Learned estimates of DFT results (not first-principles results).

Ni2AgB2Mo2O12 in P21/m | ML-r²SCAN+U | mean electron mass: 7.7 electron masses
Y2ScGa in P21/m | ML-DFT-r2SCAN | estimated band gap: 0.00 eV
HfFeB3 in Cmcm, v_B^× defect, B-rich | ML-DFT-r2SCAN | defect formation energy: 1.74 eV
NiCu14Si in Amm2 | ML-DFT-r2SCAN | plasma frequency: 5.61 eV
In0.5Al0.25Ga0.25As–InP heterointerface, (001) orientation, at the in-plane lattice constant of In0.375Ga0.625As | ML-HSE06 + SOC (remark: this method failed a lab check) | electron barrier from the first layer into the second: 0.03 eV
LaYTi2O7 in Pnma | ML-r²SCANh | electronic permittivity: 4.99
PbF2 (110) (Fm-3m)/Sr2Nb2O7 (010) (Cmc21) | ML-r²SCAN+rVV10 (remark: this method failed a lab check) | work of separation: 0.82 J/m²
Mg15GeTe16 in I-43m | ML-DFT-r2SCAN | bulk modulus: 35.6 GPa
AlAs–In0.25Al0.25Ga0.5As heterointerface, (001) orientation, at the in-plane lattice constant of In0.125Ga0.875As | ML-HSE06 + SOC (remark: this method failed a lab check) | electron barrier from the first layer into the second: -0.12 eV
Ni13Ga2 in P-1, (001) surface | ML-DFT-r2SCAN | work function: 4.66 eV
KLiMgBeZnTe4 in P3m1, F_Te defect, in the growth that favours it most | ML-r²SCAN+rVV10 with HSE06 band edges (remark: further charges may be stable) | formation energy with Fermi level in mid gap: 1.82 eV
Ba12IrAu6 in R-3 | ML-DFT-r2SCAN | shear modulus: 7.3 GPa
amorphous (SiO2)0.62(MgO)0.33(TiO2)0.05 | ML-r²SCAN+rVV10 (remark: a learned potential made the glass) | Young's modulus: 83 GPa
Tl2Y2SnS6 in C2/m | ML-r²SCAN+rVV10 | hole mass: 0.55 m_e
amorphous (SiO2)0.44(TiO2)0.29(MgO)0.27 | ML-DFT-r2SCAN (remark: a learned potential made the glass) | estimated gap with tail states: 3.14 eV
C (carbon) in P63/mmc, Hf in dilute solid solution | ML-r²SCAN+rVV10 | heat of solution from its element: 5.04 eV